Compound, Symmetry, System, Method, Remark, Result
monoclinic Ta4BeIn6Se7S4, Cm, -, ML-r2SCAN+rVV10, -, predicted energy band gap 0.00 eV
Zn0.0625Cd0.9375Te/Hg0.6875Cd0.125Mg0.1875Te on CdTe(001), -, -, ML-HSE06 + SOC, this method failed a lab check, valence band offset Ev(Zn0.0625Cd0.9375Te) − Ev(Hg0.6875Cd0.125Mg0.1875Te) -0.22 eV
NiAl (110) in contact with wurtzite-type AlN (10−10), -, -, ML-r2SCAN+rVV10, this method failed a lab check, work of separation 2.19 J m⁻²
Hg2SnSe4, I-42m, (116) surface, ML-r2SCAN+rVV10, -, surface energy γ 0.38 J m⁻²
Si2B11P, Cmc21, -, ML-r2SCANh, -, E_f -0.17 eV atom⁻¹
Td-WTe2/monolayer ZrNCl, -, -, ML-r2SCAN+rVV10 with HSE06 band edges, this method failed a lab check, Ec − EF at the interface 0.21 eV
tetragonal MnRuAl4, P4/mmm, -, ML-r²SCAN, -, B0 137 GPa
"BaMgF4 (010) covered by SrCl2 (111), coincidence cell 2", -, -, ML-r2SCAN+rVV10, this method failed a lab check, work of separation 0.38 J m⁻²